Neural-network predictions for materials that may not exist (not simulated directly):

ML-DFT-HSE06 run on Cu₂CdSiTe₂S₂ (Fmm2, No. 42), nitrogen dopant on a sulfur site (remark: further charges may be stable) finished: trap level E_t − E_v (0/1-) = 0.09 eV
ML-r²SCAN with HSE06 band edges run on K₄(H₂P₂O₇)₂·H₂O (C2/c, No. 15), promethium dopant on a potassium site, at the allowed chemical potentials that minimize its formation energy (remark: further charges may be stable) finished: formation energy ΔE_f with the Fermi level at the center of the bandgap = 2.65 eV